Estimates from a network trained on simulations:

With ML-r2SCAN+rVV10, we obtain for the orthorhombic Cs2 Ge1 Te3(112) surface (Pmmm) a surface energy γ of 0.25 J/m². With ML-r2SCAN, we obtain for tetragonal Al6 Co4 Mg1 Rh4 Ta1 (P4/mmm) a shear modulus G of 111 GPa. With ML-r2SCAN+rVV10, we obtain for P-6m2 NbN(10-10) on R-3c FeBO3(10-14) (remark: this method failed a lab check) an interface separation energy of 0.83 J/m². Calculations on Mo4OF11 (P1) with ML-r2SCAN+U and HSE06 yield a static k value of 6.16. Calculations on a film of Pt (111) on ZrOS (110) with ML-r2SCAN+rVV10 with HSE06 band edges (remark: this method failed a lab check) yield an n-type Schottky barrier of 1.55 eV. Calculations on the (001) surface of Ba3Fe2O6 (I4/mmm) with ML-r2SCAN+rVV10 yield a surface energy γ of 0.59 J/m². With ML-r2SCAN, quasi-harmonic to first order, we obtain for hexagonal C1 Nb1 (P63/mmc) an average linear CTE at room temperature (r2SCAN) of 5.3 ppm/°C. With ML-r2SCAN, we obtain for Mg as a dilute alloying solute in hexagonal Rh (P63/mmc) a solution energy E_sol (elemental solute reference) of -0.76 eV. With ML-r2SCAN+rVV10, we obtain for Ta7CS14 (P4mm) a bulk elastic modulus of 58 GPa. Calculations on the trigonal Bi1 O2 Si2(01-12) surface (P-3m1) with ML-r2SCAN+rVV10 yield a surface energy γ of 0.65 J/m². With ML-PBEsol, we obtain for orthorhombic In4 Sb3 Te1 (Cmmm) a bulk elastic modulus of 54 GPa. With ML-HSE06, we obtain for SrPtBr6 (Pmmn) a predicted band gap E_g of 2.03 eV. With ML-r2SCAN with HSE06 band edges, we obtain for the Fe3Si/Si (100) contact, with segregated Ir (remark: this method failed a lab check) an n-type Schottky barrier of 0.61 eV. Calculations on CuHf on amorphous HfSiO4 with ML-r2SCAN (remark: a learned potential made the glass) yield an unrelaxed W_sep of 2.38 J/m². Calculations on Sc7Ta2Mn4Sn3P2 (C2) with ML-r2SCAN yield a predicted band gap E_g of 0.00 eV. With ML-r2SCAN+rVV10, we obtain for ReAsHPbCl3F (P21) a predicted band gap E_g of 1.89 eV. Calculations on the F impurity in Mo at T = 400 K with ML-r2SCAN yield a Gibbs free energy of grain boundary segregation of -2.68 eV. Calculations on ZrNb4S8 (P63/mmc) with ML-r2SCAN yield a predicted band gap E_g of 0.00 eV. Calculations on orthorhombic Ga2 Ni9 S2 (F222) with ML-r2SCAN yield a formation energy of -0.28 eV/atom. With ML-r2SCAN, we obtain for Co41Fe26Ti20Te13 glass (remark: a learned potential made the glass) a formation energy relative to the pure elements of -0.07 eV/atom. Calculations on orthorhombic Ga1 O8 Ru1 Sr4 (Cmmm) with ML-r2SCAN+U and HSE06 yield a static k value of 19.8. With ML-r2SCAN, we obtain for the orthorhombic Bi2 Hf6 In1(100) surface (Immm) a workfunction of 3.82 eV. Calculations on orthorhombic Al1 O3 Rh1 (Pnma) with ML-r2SCAN yield a conduction-band effective mass of 2.11 m0. With ML-r2SCAN with HSE06 band edges, we obtain for Nb3Sb on H-terminated diamond(111) (remark: this method failed a lab check) an n-type Schottky barrier of 4.84 eV.